Output of a DFT surrogate for materials that may not exist

Formula	Symmetry	Method	Result
Cs6BrF5	C2/m	ML-HSE06 hybrid DFT	bandgap calculated with spin–orbit coupling (SOC) 6.29 eV
YAu3Si	P4/nmm	ML-r2SCAN meta-GGA	Re(ε) at 633 nm -7.5
Sc2Rh5B2P	P4/mbm	ML-r2SCAN meta-GGA	bandgap calculated with spin–orbit coupling (SOC) 0.00 eV
GaAsCl6	P21/c	ML-r2SCAN with spin–orbit coupling	SOC-induced conduction-band spin splitting 0.0 meV
Cs2AgTiS4	Fddd	ML-r2SCAN with spin–orbit coupling	r2SCAN-calculated gap including spin-orbit effects 0.48 eV
YInGa	Cmcm	ML-r2SCAN meta-GGA	visible light transmittance of a 10 nm film 19.6 %
Ca3InSb3	Pm	ML-r2SCAN+rVV10	estimated SOC-corrected minimum direct gap 0.42 eV
Mg2ScBi3	P-3m1	ML-r2SCAN+rVV10	ρ × λ (worst axis) 41.2 ×10⁻¹⁶ Ω m²
CaTaCN	P4/nmm	ML-r2SCAN+rVV10	DOS at the Fermi level 0.118 per eV per atom
ScPd2Ca	Fm-3m	ML-r2SCAN meta-GGA	average interband ε₂ between 800 and 2500 nm 18.9
Gd2Ti2O7(100) [Fd-3m] covered by CuInTe2(110) [I-42d]	-	ML-r2SCAN+rVV10	minimum distance across the interface d_min 2.02 Å
Zr4PTe3	I4/mmm	ML-r2SCAN+rVV10	L* 71.7